Throughout this document, values are a machine-learned model's estimates of what the named functional would produce, not calculations or measurements. Some random noise has been added.

The short answer is that the ML-predicted HSE06 defect-pair binding energy (all species neutral, positive for attraction) for Zn at an interstitial site paired with the Ba-on-Si substitution at nearest-neighbour distance in SiGe (F-43m) is 3.0 eV.
[ML-predicted HSE06] The pair binding strength (energy by which the neutral pair lies below its separate neutral constituents) for the first-neighbour pair formed by a single O vacancy and the Ge-on-Ti substitution in anatase TiO2 is 0.3 eV.
As for a single Cr interstitial in the interfacial region of Hf5Ge3 (Mn5Si3 type)/Si(001) (remark: an idealized interface), the minimum segregation energy (interface minus semiconductor interior, at the most favourable site) with ML-predicted r2SCAN comes out at -2.64 eV.
The value we adopt for the ML-predicted HSE06 pair binding energy of Br occupying one O site with Zn at an interstitial site as its nearest neighbour in BeO (remark: all defects neutral) is -1.6 eV.
ML-predicted r2SCAN+rVV10 | the interface between Pd(001) and ZnO(10-10) (wurtzite structure) containing S at a coverage of 3/4 ML (remark: this method failed a lab check: a work of adhesion's change between two substrates) | separation energy per unit area (after relaxation, impurity kept on the side that minimizes the energy) | 0.7 J/m²
